ML-r2SCAN gives Tl4CaU3O12 (Im-3m) (remark: without LO-TO splitting) a top optical phonon of 751 cm⁻¹.
ML-r2SCAN predicts that K6Na6Nb3BiO16 (R3m) (remark: without LO-TO splitting) has a top optical phonon of 775 cm⁻¹.